Every entry in this file is a machine-learned estimate of what the listed functional would return, not a calculated or measured result. Some random noise has been added.

The short answer is that the surrogate HSE06 complex binding energy (sum of the two neutral formation energies minus that of the neutral pair) for litharge-type SnO containing an interstitial Sc atom and one Mo atom in an interstitial position as nearest neighbours is about 0.7 eV.
The predicted interfacial segregation energy (energy at the preferred interface site, taking the semiconductor interior as zero) for N on the Si sublattice in the interfacial region of Au (fcc)/Si(110) (remark: an idealized interface), using surrogate r2SCAN, is about -1.8 eV.
In the case of a single Zr interstitial located at the Ge(111)/Tl (hcp) boundary (remark: an idealized interface), the segregation energy from surrogate r2SCAN is about -2.14 eV.
The segregation energy per dopant atom that surrogate r2SCAN assigns to the Au interstitial at the interface of Si(001) with an overlayer of Er (hcp) (remark: an idealized interface) is -4.1 eV.
Next is the first-neighbour pair formed by the C_Si substitutional defect and one Co atom in an interstitial position in hafnon, HfSiO4, where surrogate HSE06 puts the neutral-state binding energy at about 1.51 eV.
The surrogate r2SCAN result for the segregation energy (negative when the best interface site is more stable than a site inside the semiconductor) of the Cu3Se2 (relaxed from COD 9009856)/Si(110) interface with the Au interstitial (remark: an idealized interface) is -2.2 eV.
Surrogate HSE06 puts the binding energy (energy released when two neutral defects form a neutral pair) for Ge (Fd-3m) containing the Re-on-Ge substitution and the Re-on-Ge substitution as nearest neighbours at about 1.6 eV.
For W(110) on NbN(110) (rock salt structure) with 8.5e14 Cr atoms per square centimetre trapped beneath the film (remark: this method has passed no lab check, and failed one on pairs that react), the surrogate r2SCAN+rVV10 relaxed work of adhesion is about 5.6 J/m².
For germanium containing a single H interstitial attached to a monovacancy with four P substituted in its first shell (remark: all defects neutral), the incremental interstitial binding energy at the surrogate HSE06 level of theory is about 1.8 eV.
In surrogate r2SCAN, the solute segregation energy (energy with the dopant at its preferred interface site less that with it in the semiconductor) associated with a single Ti interstitial at the interface of Si(110) with an overlayer of Zn (hcp) (remark: an idealized interface) is -1.51 eV.
The value we adopt for the surrogate r2SCAN relaxed separation energy per unit area of Au(001) in contact with B-ended NbB2(0001) (aluminium diboride structure) across an interface containing C at 2/3 monolayer coverage (remark: not checked against measurements) is 0.22 J/m2.
The table lists the surrogate HSE06 interstitial trapping energy for the complex formed when an interstitial Co atom joins a complex of one vacancy and one Mg on adjoining lattice sites in Ge (remark: all defects neutral) as 2.08 eV.
Evaluating the bulk-to-interface segregation energy for an interface between YPt3 and Ge(001) containing the Pd interstitial (remark: an idealized interface) with surrogate r2SCAN gives -1.18 eV.
